At the ML-r2SCAN level, TlLaP4O12 (P21/c) shows an electron effective mass m* of 7 m_0.

According to ML-r2SCAN+rVV10, Se0.71Ge0.16Te0.13 glass (remark: a learned potential made the glass) has a Young's modulus of 14 GPa.

According to ML-r2SCAN with HSE06's shift, Zr0.77Y0.13La0.1Ox glass (remark: a learned potential made the glass; this method failed a lab check) has an estimated E_Tauc of 5.2 eV.

At the ML-r2SCAN+rVV10 with HSE06 band edges level, Mg(0001) on KTaO3(110) shows an n-type barrier height of -0.6 eV.

At the ML-r2SCAN level, the (110) surface of Ca2O(MoO4) (I-42m) (from the bulk band edges) shows an ionization potential of 6.7 eV.

According to ML-r2SCAN, Pt3Bi on amorphous HfO2 (remark: a learned potential made the glass; this method failed a lab check) has a Φ_m,eff of 4.6 eV.

According to ML-r2SCAN, WCo2 (P63/mmc) has a bulk modulus B_0 of 253 GPa.

At the ML-r2SCAN+rVV10 level, amorphous Zn51Ge26Sn23 oxide (remark: a learned potential made the glass) shows a Young's modulus of 96 GPa.

According to ML-r2SCAN, silicon aluminum titanium oxynitride glass (Si0.74Al0.19Ti0.07O1.293N0.408) (remark: a learned potential made the glass) has a formation energy E_f of -2.4 eV per atom.

At the ML-r2SCAN level, amorphous Ta49P24Si27 (remark: a learned potential made the glass) shows a ΔE_f of -0.4 eV per atom.

According to ML-r2SCAN, a Pt5Ga3/AlAs(001) Schottky junction has an interfacial energy per unit area (γ_int) of 0.3 J/m2.

At the ML-r2SCAN level, a neutral N vacancy in La4N2Te3 (C2/c) (N-rich) shows an E_f of 3.5 eV.

At the ML-r2SCAN with HSE06 band edges level, a substitutional tin impurity at the nitrogen site (SnN) in pyrite-type PtN2 (remark: further charges may be stable) shows a (0/-1) defect level above the top of the valence band of 1.1 eV.

According to ML-PBEsol, Cr12Se5S5 (Pmc21) has a shear modulus G of 45 GPa.

According to ML-HSE06, Ca2GaAsN4 (I-4) has a ΔH_f of -0.6 eV per atom.

At the ML-r2SCAN+rVV10 with HSE06 band edges level, a substitutional aluminum impurity at the germanium site (AlGe) in GeS2 (I41/acd) (remark: further charges may be stable) shows a (0/-1) defect level above the top of the valence band of 1.0 eV.

At the ML-r2SCAN+rVV10 level, HfSiAs4S6 (C2/m) shows a bulk modulus B_0 of 22 GPa.

At the ML-r2SCAN+rVV10 level, a two-layer CrO2F2 slab (remark: this method failed a lab check) shows a separation work of 0.25 J/m2.

At the ML-r2SCANh level, NiCdTi2O6 (R3) (remark: without LO-TO splitting) shows an ω_max(Γ) of 731 cm-1.

At the ML model of a dielectric-dependent hybrid with spin–orbit coupling level, the NaTaO3/BaZr0.5Ge0.5O3 heterojunction, strained to KTaO3 (001) (remark: this method failed a lab check) shows a valence band offset E_v(NaTaO3) − E_v(BaZr0.5Ge0.5O3) of 0.1 eV.

At the ML-r2SCAN level, the (10-1) surface of BaGeO3 (C2/c) (from the bulk band edges) shows an ionization potential of 6.9 eV.

According to ML-r2SCAN+rVV10, a Rb2TeO4(101) slab (Pnma) (from the bulk band edges) has an ionization potential of 6.3 eV.

According to ML-HSE06 with spin–orbit coupling, the In0.0625Al0.625Ga0.3125N/InAlN (In fraction 0.0625) heterojunction, strained to GaN (0001) (remark: this method failed a lab check) has a conduction band offset E_c(In0.0625Al0.9375N) − E_c(In0.0625Al0.625Ga0.3125N) of 0.5 eV.

At the ML-r2SCAN level, ZnGa2Se3S (P1) shows a ΔH_f of -0.8 eV per atom.

According to ML-r2SCAN, Ta2Ti4Si9Ge3 (Cmmm) has a plasma frequency of 3.1 eV.

At the ML-r2SCAN+rVV10 with HSE06 band edges level, Mn on Sn's site in Cu2MnSnTe4 (I-42m) (remark: further charges may be stable) shows a (0/-1) defect level above the top of the valence band of 0.2 eV.

According to ML-r2SCAN+rVV10, La(001) on NbC(001) (remark: this method failed a lab check) has a work of interfacial separation per unit area of 2.2 J/m2.

According to ML-r2SCAN, Zr4Ti3Ni9Rh3 (P63/m) has an estimated band gap of 0.0 eV.

According to ML-r2SCAN+rVV10 with HSE06 band edges, a wolframite-type ZnWO4(010)/cubic KCl(100) heterostructure, coincidence cell 3 has a valence band offset E_v(ZnWO4) − E_v(KCl) of 0.0 eV.

According to ML-HSE06, Si0.97Y0.03Ox glass (remark: a learned potential made the glass) has an estimated electronic band gap taking tail states into account of 6.3 eV.

At the ML-r2SCAN level, Sr2PN3 (Cmc21) (remark: without LO-TO splitting) shows an ω_max(Γ) of 984 cm-1.

According to ML-r2SCAN, a Hf19C6N3(10-14) slab (R-3m) has a work function of 3.5 eV.